At the ML-r²SCAN with HSE06 band edges level, MgIn on CdZnTe2(001) (remark: this method failed a lab check) shows an Ec − EF at the interface of 0.3 eV. According to ML-r²SCAN with HSE06 band edges, PdCu3 on an AlN(0001) substrate (remark: this method failed a lab check) has an Ec − EF at the interface of 2.7 eV.